A fitted model's guesses for materials that may not exist:

[ML-r²SCAN+rVV10 with HSE06 band edges] W(111)/1L-GaTe junction (remark: this method failed a lab check): electron barrier = 1.11 eV
[ML-r²SCAN+rVV10] La5Sb3 (P63/mcm), (10-11) surface: work function = 2.86 eV
[ML-r2SCAN] Co11Zr13N22 (C2/m): shear modulus = 107 GPa
[ML-r2SCAN] Zn6VO4(PO4)3 (P1), neutral Zn vacancy defect (Va_Zn), Zn-rich limit: formation energy = 6.72 eV
[ML-r²SCAN+rVV10] Y2Zn2Se5(10-1) slab (Cm): ionization potential = 5.76 eV
[ML-r2SCAN] BaZr(ScO3)2 (R-3c), neutral O vacancy defect (Vac_O), O-rich limit: formation energy = 6.81 eV
[ML-r2SCAN] Y4Al8CuAg4Bi (R-3m): plasma frequency = 3.40 eV
[ML-r2SCAN] RuPb(BO3)2 (R-3), neutral O vacancy defect (Vac_O), O-rich limit: formation energy = 4.44 eV
[an ML model of a dielectric-dependent hybrid + SOC] interface of β-Al0.5In0.25Ga1.25O3 with β-(AlxGa1−x)2O3 (x = 0.375), (010) orientation, at the in-plane lattice constant of β-In0.25Ga1.75O3 (remark: this method failed a lab check): hole barrier from the first layer into the second = 0.06 eV
[an ML model of a dielectric-dependent hybrid + SOC] interface of KxNa1−xTaO3 (x = 0.5) with LaGaO3, (001) orientation, at the in-plane lattice constant of PbTiO3 (remark: this method failed a lab check): hole barrier from the first layer into the second = -0.12 eV
[ML-HSE06 with spin-orbit coupling where it matters, over all directions] CaInON (Pca21), carriers: electrons: mean electron effective mass = 0.28 electron masses
[ML-HSE06] ordered Ba0.5Sr0.5LiSeF (P4mm): electronic permittivity = 3.81
[an ML model of a dielectric-dependent hybrid + SOC] interface of LaInO3 with BaxCa1−xSnO3 (x = 0.5), (001) orientation, at the in-plane lattice constant of LaGa0.25Sc0.75O3 (remark: this method failed a lab check): hole barrier from the first layer into the second = 0.95 eV
[ML-r2SCAN] melt-quenched amorphous hafnium-silicon-carbon-nitrogen (45 at.% Hf, 4 at.% Si, 46 at.% C and 5 at.% N, density 2.937 g/cm³) (remark: a learned potential made the glass): static dielectric constant = 15.9
[ML-r²SCAN with HSE06 band edges] NbGa4Sb3O16 (P21212), Rh dopant on a Sb site (Rh_Sb), Δμ at the growth limit of lowest defect ΔHf (remark: further charges may be stable): formation energy with Fermi level in mid gap = 1.73 eV
[ML-r²SCAN with HSE06 band edges] ZnMnCr4S8 (F-43m), F dopant on a S site (F_S) (remark: further charges may be stable): transition level above valence band (+1/0) = 1.80 eV
[ML-r²SCAN+rVV10] Ta2FeHg (Fm-3m), (110) surface: surface energy = 1.79 J/m²
[ML-r2SCAN] Al2VPd4Pt4 (C2/m), (110) surface: adsorption energy of H by r2SCAN = -0.58 eV
[ML-HSE06 + SOC] interface of GaAs with Al0.5625Ga0.4375As0.375Sb0.625, (110) orientation, at the in-plane lattice constant of In0.25Ga0.75As (remark: this method failed a lab check): electron barrier from the first layer into the second = 0.45 eV
[ML-HSE06 on a learned potential's paths] Ca2ZnO3 (C2/c), vacancy-mediated O self-diffusion, ion charge: -2, path: the easiest: migration barrier = 0.65 eV
[ML-r²SCAN with HSE06 band edges] ScZn on Si(111) (remark: this method failed a lab check): electron barrier = 0.18 eV
[ML-r2SCAN] TlZnBiF6 (Imma): hole mass = 3.6 m_e
[ML-HSE06] Li3FeCl3F3 (Pna21): predicted band gap = 3.46 eV
[ML-r²SCAN with HSE06 band edges] N-terminated diamond(100) with a VSi2 overlayer (remark: this method failed a lab check): electron barrier = 3.12 eV